Machine-learning estimates, not calculations

Q: What does ML-estimated r2SCAN+rVV10 give for an YGe<sub>3</sub> (010)/NaHoS<sub>2</sub> (0001) junction (remark: this method failed a lab check: work of separation)?
A: The work of separation per unit area is 0.99 J/m^2.

Q: What does ML-estimated r2SCAN+rVV10 give for Pm-3m YbIn(111) on Pnma PtGe(011)?
A: The work of separation per unit area is 2.18 J/m^2.